Properties predicted by machine learning for real and hypothetical materials:

[ML-r²SCAN] AlGa3Zn2 in No. 65: plasma frequency = 9.91 eV